Values estimated by a neural network (not simulated directly):

formula  symmetry  functional  predicted band gap [eV]
BiHg3O6  R-3, rhombohedral  ML-DFT-r2SCAN  0.0